Machine-learning estimates, not calculations

[estimated r2SCAN+rVV10] MoN(10-10) [P6_3mc]/HfSi2(010) [Cmcm] interface: interfacial work of separation = 3.23 J m-2
[estimated r2SCAN+rVV10] WB2(0001) [P6_3/mmc]/SrBiO3(011) [P2_1/c] interface (remark: this method failed a lab check: work of separation): interfacial work of separation = 3.17 J m-2
[estimated r2SCAN+rVV10] RuB2(110) [Pmmn]/HfO2(11-1) [P2_1/c] interface (remark: this method failed a lab check: work of separation): interfacial work of separation = 1.46 J m-2
[estimated r2SCAN+rVV10] BaNbO3(100) [Pm-3m]/As2Te3(100) [C2/m] interface (remark: this method failed a lab check: work of separation): interfacial work of separation = 0.82 J m-2
[estimated r2SCAN+rVV10] MgGeAs2(001) [I-42d]/LiAlSi(100) [F-43m] interface: interfacial work of separation = 2.83 J m-2
[estimated r2SCAN+rVV10] Pm-3m ThRh3(111) on Fm-3m Cu(111): interfacial work of separation = 3.34 J m-2
[estimated r2SCAN+rVV10] Cd(0001) [P6_3/mmc]/SrZnF4(112) [I4_1/a] interface (remark: this method failed a lab check: work of separation): interfacial work of separation = 0.42 J m-2
[estimated r2SCAN+rVV10] Ru2Si(010) [Pnma]/MgTe2O5(001) [Pbcn] interface (remark: this method failed a lab check: work of separation): interfacial work of separation = 1 J m-2
[estimated r2SCAN+rVV10] Si-terminated RuSi(111)–Mg(0001) interface (remark: this method has passed no lab check, and failed one on pairs that react): interfacial work of separation = 2.09 J m-2
[estimated r2SCAN+rVV10] Mo(110) [Im-3m]/CdP2(100) [Pna2_1] interface (remark: this method failed a lab check: work of separation): interfacial work of separation = 2.16 J m-2
[estimated r2SCAN+rVV10] Pd4S(100) [P-42_1c]/CuGaS2(101) [I-42d] interface (remark: this method failed a lab check: work of separation): interfacial work of separation = 1.66 J m-2
[estimated r2SCAN+rVV10] V3B2(201) [P4/mbm]/KZnF3(110) [Pm-3m] interface (remark: this method failed a lab check: work of separation): interfacial work of separation = 1.92 J m-2
[estimated r2SCAN+rVV10] Re-terminated ReB2(0001)–Ir(001) interface (remark: this method has passed no lab check, and failed one on pairs that react): interfacial work of separation = 6.18 J m-2
[estimated r2SCAN+rVV10] Ag2O3(010) [Fdd2]/MgTiO3(01-12) [R-3] interface: interfacial work of separation = 1.9 J m-2
[estimated r2SCAN+rVV10] NdCd(110) [Pm-3m]/Na3Sb(10-10) [P6_3/mmc] interface (remark: this method failed a lab check: work of separation): interfacial work of separation = 0.74 J m-2
[estimated r2SCAN+rVV10] Zr5Al3C(0001) [P6_3/mcm]/YZn(111) [Pm-3m] interface: interfacial work of separation = 3.37 J m-2
[estimated r2SCAN+rVV10] Pm-3m LuMg(100) on Im-3m K(100): interfacial work of separation = 0.59 J m-2
[estimated r2SCAN+rVV10] Fm-3m K2SnCl6(110) on Pnma ScAlO3(100): interfacial work of separation = 0.5 J m-2
[estimated r2SCAN+rVV10] Pm-3m MgPd(110) on P63/mcm Hf5Al3N(10-10): interfacial work of separation = 3.21 J m-2
[estimated r2SCAN+rVV10] TaRu(101) [P4/mmm]/ZrSi2(021) [Cmcm] interface: interfacial work of separation = 3.73 J m-2
[estimated r2SCAN+rVV10] TaGe2(0001) [P6_222]/Ti3InN(110) [Pm-3m] interface: interfacial work of separation = 3.85 J m-2
[estimated r2SCAN+rVV10] Ti(10-10) [P6_3/mmc]/SnTe(100) [Fm-3m] interface (remark: this method failed a lab check: work of separation): interfacial work of separation = 2.49 J m-2
[estimated r2SCAN+rVV10] MnSe(100) [Fm-3m]/Ca2Ge(001) [Pnma] interface: interfacial work of separation = 1.1 J m-2
[estimated r2SCAN+rVV10] Co2FeAl(110) [Fm-3m]/ZrC(100) [Fm-3m] interface: interfacial work of separation = 2.58 J m-2